Predictions of a model fitted to DFT for possibly hypothetical materials

ML-r2SCAN+rVV10 gives La6IrSe5 (C2/m) a shear modulus of 33.2 GPa.